Throughout this document, values are a machine-learned model's estimates of what the named functional would produce, not calculations or measurements. Some random noise has been added.

Surrogate HSE puts the binding energy (positive if they attract) (between neutral defects) for a Br_O-Na_i pair in cubic scandium oxide (Ia-3, No. 206) at -0.4 eV.
The surrogate HSE value of the binding energy (positive if they attract) (between neutral defects) for a Zn-for-Si substitution neighboring Ru in an interstitial position (Zn_Si–Ru_i) in sinoite (disilicon dinitride oxide) is 5.55 eV.
The predicted complex binding energy (positive if bound) for neutral defects for a substitutional Cr impurity at the B site neighboring a substitutional vanadium impurity at the B site in cubic B1 N1 (F4̄3m), using surrogate HSE, is 0.78 eV.
Next is a Cl atom occupying an O lattice site adjacent to a Zn atom occupying a Ga lattice site in beta-Ga2O3 (C2/m, No. 12), where surrogate HSE puts the pairing energy (positive means attraction) for neutral defects at 4.33 eV.
[surrogate HSE] The Eb (energy released on pairing) for neutral defects for the complex formed by the Al interstitial and a C-for-N substitution (Alᵢ–C_N) in wurtzite gallium nitride is 3.5 eV.
Note on a vacancy of W next to Sr on W's site in 2H-WSe2 (P63/mmc): binding energy of the complex for neutral pair from neutral constituents (energy cost of separating the pair) with surrogate HSE is 0.84 eV.
Going by surrogate HSE, the binding energy (positive if they attract) (between neutral defects) for a nearest-neighbor $\mathrm{Mn_{i}}$–$\mathrm{O_{P}}$ pair in GaP should be about 1.3 eV.
With surrogate HSE, the pairing energy (isolated defects minus complex) for neutral pair from neutral constituents for the (Ba$_{\mathrm{B}}$ + Al$_{\mathrm{i}}$) complex in c-BN is about 4.1 eV.
